# Learned estimates of DFT results (not calculations)

According to ML-r²SCAN+rVV10, amorphous In–As–Te (4 at.% In, 50 at.% As and 46 at.% Te) (remark: a learned potential made the glass) has a Young modulus of 21.3 GPa.
At the ML-r²SCAN with hybrid band edges level, TaO₁.₅₂N₀.₆₅/germanium (remark: a learned potential made the glass; this method failed a lab check) shows an electron barrier height of 1.10 eV.
According to ML-r²SCAN+rVV10, amorphous Ge–Se–S (27 at.% Ge, 64 at.% Se and 9 at.% S) (remark: a learned potential made the glass) has a mass per unit volume of 3.92 g/cm^3.
At the ML-HSE06 + SOC level, the gallium antimonide/In₀.₁₈₇₅Al₀.₈₁₂₅As₀.₁₂₅Sb₀.₈₇₅ heterojunction on ZnTe(001) (remark: this method failed a lab check) shows a conduction band lineup (In₀.₁₈₇₅Al₀.₈₁₂₅As₀.₁₂₅Sb₀.₈₇₅ measured from GaSb) of 0.35 eV.
According to ML-DFT-HSE06, O substituting for Zn (O_Zn) in ZnCuAgSiTe₄ (space group I-4) (remark: further charges may be stable) has a (+/0) charge transition level above the VBM of 0.01 eV.
According to ML-PBEsol + SOC, SnPt₂La (space group P6₃/mmc) has a room-temperature resistivity of 25.1 μΩ cm.
At the ML-BEEF-vdW, on RPBE's structures level, the Cu₂LiP (0001) surface (space group P6₃/mmc) shows a BEEF-vdW-computed energy of adsorption for COOH of -0.80 eV.
At the ML-DFT-HSE06 level, Ba2La2O5 (space group Pnma) shows a high-frequency dielectric constant of 3.62.
At the ML-DFT-HSE06 level, GaPtIrSc (space group Pmmm) shows a predicted E_gap of 0.00 eV.
At the ML-DFT-r2SCAN level, Zr₂NH₂ (space group P-3m1) shows a shear modulus of elasticity of 89 GPa.
According to ML-r²SCAN+rVV10 with HSE06 band edges, Sb substituting for Se (Sb_Se) in Zn₃HgSe₄ (space group Pmn2₁) (in the growth limit that most favours this defect) (remark: further charges may be stable) has an energy of defect formation with the Fermi level at the gap centre of 1.78 eV.
According to ML-r²SCAN+rVV10, amorphous Bi27Ir37Te36 (remark: a learned potential made the glass) has a mass per unit volume of 10.13 g/cm^3.
At the ML-DFT-r2SCAN level, Y₂Sr₂O₅ (space group Cmcm) shows a compression modulus of 113 GPa.
According to ML-DFT-r2SCAN, Rh₅PtTe₈ (space group P-62m) has a shear modulus of elasticity of 34.0 GPa.
At the ML-DFT-r2SCAN level, BaYAgF6 (space group P-31c) (remark: without LO-TO splitting) shows a highest phonon wavenumber at q = 0 (without LO–TO splitting) of 453 cm^-1.
At the ML-DFT-r2SCAN level, Ca₃LaB₃O₉ (space group R-3) shows a valence-band hole effective mass of 6.1 m_e.